## NbVO4F2 (space group P2_1), (1 1 0) surface plane, from the bulk band edges
ML-r2SCAN meta-GGA results
IP: 8.98 eV

## GeMo2N4 (space group Amm2)
ML-DFT (PBEsol) results
bulk modulus: 213 GPa

## SbZnF5 (space group C2/c)
ML-r2SCAN meta-GGA results
remark: without LO-TO splitting
highest optical phonon frequency at Γ: 566 cm⁻¹

## Ta3Mo on amorphous Al2O3
ML-r2SCAN meta-GGA results
remark: a learned potential made the glass; this method failed a lab check
eWF: 3.90 eV

## BaCuScTe2Se (space group Cmcm), substitutional Ni on the Cu site (NiCu), in the growth environment that most promotes this defect
ML-r²SCAN+rVV10 with HSE06 band edges results
remark: further charges may be stable
E_form (EF at midgap): 0.49 eV

## amorphous SiO2/HfO2 with an oxide layer of 50% La and 50% Sn
ML-r2SCAN meta-GGA results
remark: a learned potential made the glass; this method failed a lab check; the HfO2 is largely crystalline
threshold-voltage change (ΔVTH): -0.366 V

## Sm3Cu3Mg4 (space group I-43d), neutral Cu-site vacancy (VCu), in the copper-rich limit
ML-r²SCAN+rVV10 results
formation enthalpy: 0.67 eV

## face-centered cubic gold, Pt at infinite dilution
ML-r2SCAN meta-GGA results
dissolution energy from the elemental solute: 0.05 eV